Estimates, from a fitted model

ML-estimated atomic volume [Å³]
Pr₂AgOsO₆: 13.5
BSbCl8: 28
H₉Si₃TeSbOF₄: 14.7
SbP₃O₉: 13.5
AgNbH₂OF₆: 12.3
CoH₁₅C₂SO₁₁F: 9.0
K₃Sm₃N₄O₁₆: 14.1
Rb₄Zn₃F₁₀: 15.2